Machine-learning estimates, not calculations

ML-HSE06 predicts that interstitial Cu immediately neighbouring the Na interstitial in diamond cubic Si (Fd-3m) (remark: shallow levels aren't counted) has a thermodynamic charge transition level (+2/+1) from the valence band of 0.63 eV.
estimated HSE06 predicts that Ag on Ti's site next to Lu on Ti's site in anatase TiO2 (I41/amd) has a complex binding energy, Ag_Ti(-3) + Lu_Ti(-1) → Ag_Ti–Lu_Ti(-4) of -0.21 eV.
surrogate HSE06 gives Cu on Hf's site next to Ti on Hf's site in HfO2 (Pca21) a binding energy (positive if they attract) (Cu_Hf(-3) + Ti_Hf(0) → Cu_Hf–Ti_Hf(-3)) of 0.43 eV.
ML-HSE06 gives C substituting As and migrating via a As vacancy carrying total charge -1 in GaAs (zinc-blende) a migration barrier of 2.4 eV.
ML-HSE06 predicts that the nearest-neighbour pair of Ca occupying one Y site and a single Ga atom replacing Y in cubic Y2O3 (Ia-3) (remark: shallow levels aren't counted) has a ε(+1/0) referenced to the valence band edge of 0.79 eV.
ML-predicted DFT-HSE06 predicts that vanadium incorporated on the silicon sublattice neighboring aluminum incorporated on the carbon sublattice in 4H-SiC (P6$_{3}$mc) has a binding energy (positive if they attract) (Al_C(0) + vanadium_Si(0) → Al_C–vanadium_Si(0)) of 1.46 eV.
ML-estimated HSE06 predicts that a hafnium atom occupying an aluminum site beside iron at an aluminum site in wurtzite AlN (P63mc) has a pair binding energy for a Fermi level at the valence band's top of -0.32 eV.
ML-predicted HSE06 gives the Fe_Al-Ga_Al pair in α-Al2O3 a binding energy (positive if they attract) (Fermi level at the valence band's top) of -0.18 eV.
surrogate HSE06 gives the Hf_In substitutional defect adjacent to a single In vacancy in bixbyite In2O3 (Ia-3) a complex binding energy with E_F at the host's own trapped hole's level of -0.3 eV.
surrogate HSE06 gives the nearest-neighbour configuration of substitutional Si on the Ga site and a single Ta atom replacing Ga in β-Ga2O3 a binding energy (positive if they attract) (Si_Ga(+1) + Ta_Ga(+2) → Si_Ga–Ta_Ga(+3)) of -0.51 eV.
ML-HSE06 predicts that one Ti atom in place of a host W atom in the first coordination shell of the Ti_W substitutional defect in 2H-WSe2 has a binding energy (positive if they attract) (Ti_W(-1) + Ti_W(0) → Ti_W–Ti_W(-1)) of 0.19 eV.
ML-r2SCAN predicts that the interstitial Si atom in the +4 charge state in cuprite Cu2O has an energy barrier for diffusion (excluding formation) of 1.04 eV.